{"compound": "amorphous Te21.4In14.3O64.3", "method": "ML-r2SCAN+rVV10", "remark": "a learned potential made the glass", "mass density (ρ) [g/cc]": 5.88}
{"compound": "amorphous Al25.7B18.6O34N21.7", "method": "ML-r2SCAN+rVV10", "remark": "a learned potential made the glass", "mass density (ρ) [g/cc]": 2.71}
{"compound": "amorphous Nb73Ta16B11 oxide", "method": "ML-r2SCAN+rVV10", "remark": "a learned potential made the glass", "mass density (ρ) [g/cc]": 4.47}
{"compound": "amorphous Ti15.2Ta14.2Si1.5O69", "method": "ML-r2SCAN+rVV10", "remark": "a learned potential made the glass", "mass density (ρ) [g/cc]": 5.80}
{"compound": "amorphous Si60Hf40 oxide", "method": "ML-r2SCAN+rVV10", "remark": "a learned potential made the glass", "mass density (ρ) [g/cc]": 4.77}
{"compound": "amorphous Hf20.5Y10.6Mg6.8O58.3N3.7", "method": "ML-r2SCAN+rVV10", "remark": "a learned potential made the glass", "mass density (ρ) [g/cc]": 7.48}
{"compound": "amorphous copper-tungsten-boron (77 at.% Cu, 13 at.% W and 10 at.% B)", "method": "ML-r²SCAN", "remark": "a learned potential made the glass", "mass density (ρ) [g/cc]": 10.35}
{"compound": "amorphous iron-cobalt-nickel-boron (37 at.% Fe, 15 at.% Co, 9 at.% Ni and 39 at.% B)", "method": "ML-r²SCAN", "remark": "a learned potential made the glass", "mass density (ρ) [g/cc]": 7.24}
{"compound": "amorphous Ta20.4Zr9.6O70.1", "method": "ML-r2SCAN+rVV10", "remark": "a learned potential made the glass", "mass density (ρ) [g/cc]": 7.07}
{"compound": "amorphous Te65Al35 oxide", "method": "ML-r2SCAN+rVV10", "remark": "a learned potential made the glass", "mass density (ρ) [g/cc]": 4.83}
{"compound": "amorphous silicon-tellurium-sulfur (26 at.% Si, 33 at.% Te and 41 at.% S)", "method": "ML-r2SCAN+rVV10", "remark": "a learned potential made the glass", "mass density (ρ) [g/cc]": 3.24}
{"compound": "amorphous Mg61Nb39 oxide", "method": "ML-r2SCAN+rVV10", "remark": "a learned potential made the glass", "mass density (ρ) [g/cc]": 4.14}
{"compound": "amorphous Sn66Ta25Ge9 oxide", "method": "ML-r2SCAN+rVV10", "remark": "a learned potential made the glass", "mass density (ρ) [g/cc]": 6.74}
{"compound": "amorphous Al22.2Si6.8Hf6.8Zn1.9O62.3", "method": "ML-r2SCAN+rVV10", "remark": "a learned potential made the glass", "mass density (ρ) [g/cc]": 4.48}
{"compound": "amorphous Ta60Y32Co8 oxide", "method": "ML-r2SCAN+rVV10", "remark": "a learned potential made the glass", "mass density (ρ) [g/cc]": 7.13}
{"compound": "amorphous Mg12Si6Te61As21", "method": "ML-r2SCAN+rVV10", "remark": "a learned potential made the glass", "mass density (ρ) [g/cc]": 5.06}
{"compound": "amorphous titanium-chromium-niobium (63 at.% Ti, 23 at.% Cr and 14 at.% Nb)", "method": "ML-r²SCAN", "remark": "a learned potential made the glass", "mass density (ρ) [g/cc]": 5.56}
{"compound": "amorphous W22.7Mg4.6O72.7", "method": "ML-r2SCAN+rVV10", "remark": "a learned potential made the glass", "mass density (ρ) [g/cc]": 5.34}
{"compound": "amorphous Hf31Nb4.3Zr3.5O24.5N36.8", "method": "ML-r2SCAN+rVV10", "remark": "a learned potential made the glass", "mass density (ρ) [g/cc]": 9.26}
{"compound": "amorphous Y18.9Si18Mg7O25.2N30.8", "method": "ML-r2SCAN+rVV10", "remark": "a learned potential made the glass", "mass density (ρ) [g/cc]": 4.07}
{"compound": "amorphous Si25.6Al6.8P1.7O65.8", "method": "ML-r2SCAN+rVV10", "remark": "a learned potential made the glass", "mass density (ρ) [g/cc]": 2.30}
{"compound": "amorphous tantalum-selenium (53 at.% Ta and 47 at.% Se)", "method": "ML-r2SCAN+rVV10", "remark": "a learned potential made the glass", "mass density (ρ) [g/cc]": 10.57}
{"compound": "amorphous Co67B14Fe11Y8", "method": "ML-r²SCAN", "remark": "a learned potential made the glass", "mass density (ρ) [g/cc]": 7.73}
{"compound": "amorphous Sc17.2Al16.8Si5.1O61", "method": "ML-r2SCAN+rVV10", "remark": "a learned potential made the glass", "mass density (ρ) [g/cc]": 3.32}